{"compound": "C4H8Br2N4", "space_group": "P21/c", "method": "ML-HSE06 + spin-orbit coupling", "hole mass [m_e]": 5}
{"compound": "K2HgO2", "space_group": "I4/mmm", "method": "ML-r2SCAN", "hole mass [m_e]": 4}
{"compound": "RbBe2CrF8", "space_group": "Fmmm", "method": "ML-r2SCAN+U", "hole mass [m_e]": 25}
{"compound": "monoclinic K2SnCl6", "method": "ML-r2SCAN+rVV10", "hole mass [m_e]": 5}
{"compound": "C10K4Ba2O9", "space_group": "C2/c", "method": "ML-r2SCAN+rVV10", "hole mass [m_e]": 11}
{"compound": "AlPaO4", "space_group": "R3", "method": "ML-r2SCAN", "hole mass [m_e]": 2.0}
{"compound": "LiErTe2", "space_group": "R-3m", "method": "ML-r2SCAN", "hole mass [m_e]": 0.5}
{"compound": "C6H16Cl6HfN2S2", "space_group": "P21/c", "method": "ML-r2SCAN+rVV10", "hole mass [m_e]": 10}
{"compound": "RbAgBiF6", "space_group": "Amm2", "method": "ML-r2SCAN", "hole mass [m_e]": 6}
{"compound": "RbLi6Zn3ClF14", "space_group": "R-3c", "method": "ML-r2SCAN", "hole mass [m_e]": 9}
{"compound": "Mn12Sb2P4O27", "space_group": "R3", "method": "ML-r2SCAN+U", "hole mass [m_e]": 18}
{"compound": "Mn2(CN2)Cl2", "space_group": "P21/c", "method": "ML-r2SCAN", "hole mass [m_e]": 5}